Estimates for ideal, clean interfaces

At the surrogate r2SCAN+rVV10 level, Ti2GaC(0001) [P63/mmc] grown on Ti2N(110) [P42/mnm] shows a work of separation (WoS) of 3.48 J/m2.